formula	symmetry	functional	Im ε_inter at ħω = 1.5 eV
SrMgGa2Al2	P-3m1	ML-r²SCAN	21.3
Ca2ScTaN4	Cmmm	ML-r²SCAN	3.36
LaCa11	I41/amd	ML-r²SCAN	11.9
Y13Mg5TiNi4Au5	Amm2	ML-r²SCAN	22.0
YIn	Pm-3m	ML-r²SCAN	39.1
LuZrCa4	P6/mmm	ML-r²SCAN	18.3
Ba2Pt6BiSb	C2/m	ML-r²SCAN+rVV10	23.1
Y2CuGa2	P4/mbm	ML-r²SCAN	19.0
Sc6Ti3Nb3P2C9N	Cmmm	ML-r²SCAN	16.5
La6MgMo2As9Rh12	P-3m1	ML-r²SCAN	23.8
Ga2Rh5In	Pbam	ML-r²SCAN	35.0
NbRh5	Cmmm	ML-r²SCAN	53.2
Ni8Sn2Sb	C2/m	ML-r²SCAN	20.5
Ba12Ag4MoPd2	P21/c	ML-r²SCAN	15.9
Sc7ZnGa2AgPd25	F-43m	ML-r²SCAN	21.7
Ni4Cu3Zn2	P-3m1	ML-r²SCAN	22.1